Sc<sub>5</sub>GeS<sub>5</sub> (space group C2/m)
functional: ML-r²SCAN
wavelength of the reflectance dip: 542 nm

Fe<sub>3</sub>Sb<sub>4</sub>RhW<sub>2</sub> (space group C2/m)
functional: ML-r²SCAN
wavelength of the reflectance dip: 490 nm

HfTi4Pt (space group P4/mmm)
functional: ML-r²SCAN
wavelength of the reflectance dip: 401 nm

Y<sub>2</sub>SnBi (space group R-3m)
functional: ML-r²SCAN
wavelength of the reflectance dip: 537 nm